Throughout this document, values are a machine-learned model's estimates of what the named functional would produce, not calculations or measurements. Some random noise has been added.

System: the Cr-N pair (Cr(i)–N(i)) in HfZrO4 (Pc, alloy with ordered site occupancy); functional: surrogate hybrid DFT (HSE06); Eb for neutral defects (energy cost of separating the pair): 5.8 eV.
The surrogate hybrid DFT (HSE06) interstitial trapping energy for the Ni_i defect held at a vacancy with two Sb on neighbouring lattice sites in elemental silicon (remark: all defects neutral) is about 2.52 eV.
For the Al<sub>Ge</sub>–Mo<sub>i</sub> center in diamond-cubic germanium (Fd-3m), we find the surrogate hybrid DFT (HSE06) complex binding energy (neutral defects, energy released on pairing) to be 1.7 eV.
If you need the E<sub>b</sub> (positive if bound) for neutral pair from neutral constituents for Te on S's site next to interstitial Pd in zinc-blende ZnS (F-43m), surrogate hybrid DFT (HSE06) gives about 0.36 eV.
With the surrogate hybrid DFT (HSE06) functional, the complex binding energy for neutral pair from neutral constituents (positive if bound) for Sn on a lattice site complexed with a Ti interstitial defect in Si works out to about 0.18 eV.
Our surrogate hybrid DFT (HSE06) estimate of the interstitial-to-cluster binding energy for a cluster of two Bi substituted next to a vacancy in diamond-cubic germanium after capturing an extra copper atom between lattice sites (remark: all defects neutral) is 2.1 eV.
Estimated relaxed adhesion energy (work per area to split the interface, minimized over which surface keeps the impurity) for Ni(001) in contact with Y2SiO5(001) (X2 oxyorthosilicate structure) across an interface containing oxygen at an areal density of 6.2 nm^-2 (remark: not checked against measurements) (surrogate DFT (r2SCAN)): 0.69 J/m^2.
We report the surrogate hybrid DFT (HSE06) E_bind (positive means attraction) for neutral pair from neutral constituents for Cr at an interstitial site paired with S at an interstitial site (Cr_i–S_i) in 2H-WSe2 as 1.7 eV.
Evaluating the segregation energy per atom (most stable interface position minus a position inside the semiconductor) for zinc at an interstitial site at the junction of VN (rock salt) and Si(100) (remark: an idealized interface) with surrogate DFT (r2SCAN) gives -2.13 eV.
As for Y on Ge's site next to interstitial Mn in diamond-cubic Ge (Fd-3m), the binding energy for neutral defects (positive = bound) with surrogate hybrid DFT (HSE06) comes out at 1.7 eV.
For the Ru_{La}–Mo_{i} complex in rhombohedral perovskite lanthanum aluminate, the binding energy Eb (positive = bound) for neutral pair from neutral constituents at the surrogate hybrid DFT (HSE06) level of theory is 5.78 eV.
For Bi on Ge's site next to Hf on Ge's site in zinc-blende SiGe (F-43m, an ordered alloy), the complex binding energy for neutral defects (isolated defects minus complex) at the surrogate hybrid DFT (HSE06) level of theory is 0.2 eV.
Turning to antimony on a host lattice site located at the Ge(100)/NbPtSi boundary (remark: an idealized interface), the surrogate DFT (r2SCAN) segregation energy amounts to about -1.22 eV.
Evaluating the E_bind (neutral pair from neutral constituents, isolated defects minus complex) for the Ag-P pair (Agᵢ–P_Ge) in α-Ge with surrogate hybrid DFT (HSE06) gives 0.0 eV.
When a vacancy with one Be and three Te on neighbouring lattice sites in diamond-cubic Ge (Fd-3m) is treated with surrogate hybrid DFT (HSE06), the total binding energy (neutral cluster relative to all its separate neutral parts, positive if bound) is 7.64 eV.
If you need the interstitial detachment energy (cost of moving the added interstitial far from the cluster, all species neutral) for one boron atom in an interstitial position attached to a cluster of three Ga substituted next to a vacancy in elemental silicon (Si), surrogate hybrid DFT (HSE06) gives about 4.8 eV.
If you need the work of separation after relaxation for the Au(111)/O-terminated PtCoO2(0001) (delafossite structure) interface after the addition of boron at 0.86 monolayer coverage (remark: not checked against measurements), surrogate DFT (r2SCAN) gives about 1.6 J/m^2.
